Estimates for ideal, clean interfaces

We ran surrogate r²SCAN+rVV10 on the Pd (001)/YSi (010) interface (remark: this method has passed no lab check, and failed one on pairs that react) and found that its reversible work per unit area to separate the interface into two free surfaces is 3.7 J/m2.